Crystal, Symmetry, Functional, Result
Rb2Ce2Te5, Cmce, ML-r2SCAN + SOC, Eg (r2SCAN+SOC) 0.1 eV
Zr4Cu7Ge3Au20, "Amm2, No. 38", ML-r2SCAN, real relative permittivity (n² − k²) at 633 nm -6
alpha-NaFeO2-type BiKSe2, -, ML-r2SCAN+rVV10 shifted to the HSE06 gap, νd 5.8
InTiWN2, Cmcm, ML-r2SCAN, reflectance at the dip 47 %
ScBaOTe, "P4/nmm, No. 129", ML-r2SCAN, elastic constant C66 50 GPa
K2NiH4, I4/mmm, ML-r2SCAN shifted to the HSE06 gap, "ideal solar cell efficiency η (thickness L = 0.5 μm, direct absorption) 2 %"
C9H9N3O6RbS2V, "P-1, No. 2", ML-r2SCAN+rVV10, Debye temperature θD 254 K
Sn2TlAlCl8, "Amm2, No. 38", ML-r2SCAN+rVV10 shifted to the HSE06 gap, Δn(589 nm) 0.09